| crystal | space group | case | method | anharmonic phonon linewidth as a percentage of phonon frequency (weighted by heat capacity) |
|---|---|---|---|---|
| Sr4GaSi5SbN12 | P-1, no. 2 | absolute temperature 300 K | ML-DFT (r2SCAN) | 1.42 |
| Sr2InTaO6 | Fm-3m | at 300 K | ML-DFT (r2SCAN) | 4.82 |